amorphous Al0.5Ge0.5O1.27N0.32 on Si by ML-r2SCAN with hybrid band edges (remark: a learned potential made the glass; this method failed a lab check) → conduction band step from Si to Al0.5Ge0.5O1.27N0.32 0.61 eV
BGaO3 gate dielectric on 1L MoTe2 by ML-r2SCAN with hybrid band edges (remark: a learned potential made the glass; this method failed a lab check) → conduction band step from MoTe2 to BGaO3 0.73 eV